Output of a DFT surrogate for real and hypothetical materials:

At the ML-r2SCAN+rVV10 level, Rb2Se (Fm-3m, No. 225) shows a vibrational Helmholtz free energy at 1000 K of -586 meV per atom.